Learned estimates of DFT results

ML-r²SCAN run on Ba2Pb3O8(100) slab (C2/m) finished: surface energy σ = 0.62 J/m²
ML-r2SCAN+rVV10 with HSE06 band edges run on Ru(0001) coating on Li3PO4(010) (lithiophosphate structure) finished: Schottky barrier to the conduction band = 4.16 eV
ML-r²SCAN run on Ti3NbSn2(10-13) slab (P-3m1) finished: surface energy σ = 1.73 J/m²
ML-r2SCAN+rVV10 run on Fr3Rb2Na3Te4O12 (Pm) finished: electron band mass = 1.53 m₀